To the reader: each result here is what a machine-learned model estimates the named functional would give, not a calculation or measurement. Some random noise has been added.

For an As vacancy defect next to Cd incorporated on the Al sublattice in zinc-blende aluminium arsenide (F-43m), we find the ML-estimated HSE06 binding energy (positive if they attract) (between neutral defects) to be 2.50 eV.
Next is W on Si's site next to interstitial Mo in diamond cubic Si (Fd-3m), where ML-estimated HSE06 puts the binding energy (positive if they attract) (between neutral defects) at 2.2 eV.
Checked the ML-estimated r2SCAN relaxed work of adhesion for Al(111) in contact with B-terminated AlB2(0001) across an interface containing an amount of H equivalent to 3/4 ML (remark: not checked against measurements) and got 0.8 J m-2.
In the ML-estimated HSE06 description of the Cu–Ru complex (Cu_i–Ru_Si) in zinc-blende SiGe (F-43m, long-range-ordered alloy), the pairing energy (> 0 is attractive) for neutral defects is 1.7 eV.
If you need the pair binding energy (neutral defects, energy cost of separating the pair) for the Se(P)–Na(i) complex in ZB InP, ML-estimated HSE06 gives 0.0 eV.
For a vacancy with two Zn and one Se on neighbouring lattice sites in diamond cubic Si (Fd-3m), ML-estimated HSE06 gives the total neutral-cluster binding energy as about 6.13 eV.
According to ML-estimated HSE06, the complex binding energy (isolated defects minus complex) for neutral pair from neutral constituents for a nearest-neighbor Li_i–W_i pair in tetragonal GeO2 equals -0.2 eV.
At the ML-estimated r²SCAN+rVV10 level, the interfacial work of separation for the Ru(0001)/B-terminated NbB2(0001) boundary decorated with 8.6 atoms of Cl per square nanometre (remark: this method has passed no lab check, and failed one on pairs that react) is 0.6 J m-2.
The value we adopt for the ML-estimated HSE06 binding energy E<sub>b</sub> (positive if bound) for neutral defects of Nb on Si's site next to Se on Si's site in zinc-blende SiGe (F-43m, an ordered alloy) is 0.99 eV.
For the complex formed by a substitutional tungsten atom and a substitutional tellurium atom (W<sub>Ge</sub>–Te<sub>Ge</sub>) in diamond-cubic germanium, the binding energy (positive if they attract) (between neutral defects) expected from ML-estimated HSE06 is about 1.63 eV.
The E<sub>b</sub> (positive if bound) for neutral defects that ML-estimated HSE06 assigns to Al on Ga's site next to Be on Ga's site in CuAu-I ordered InGaAs2 (P-4m2, an ordered alloy) is 0.3 eV.
In this work, the binding energy (neutral defects, isolated defects minus complex) for a pair made of a vanadium atom occupying a silicon lattice site and an arsenic atom occupying an oxygen lattice site in sinoite (disilicon dinitride oxide) at the ML-estimated HSE06 level is about 4.2 eV.
Evaluating the segregation energy per atom (most stable interface position minus a position inside the semiconductor) for interstitial Cu located at the Ge(110)/ZrRh3 boundary (remark: an idealized interface) with ML-estimated r2SCAN gives -1.8 eV.
The interface segregation energy (lowest-energy interface site minus semiconductor bulk site) obtained with ML-estimated r2SCAN for a substitutional B atom sitting between the Er3Si5 (AlB2 type with ordered vacancies) film and the Si(110) surface (remark: an idealized interface) is about -0.33 eV.
The ML-estimated HSE06 data give the pairing energy (energy released on pairing) for neutral pair from neutral constituents for the P–Pd complex (P_O–Pd_Al) in θ-alumina (C2/m) as 1.41 eV.
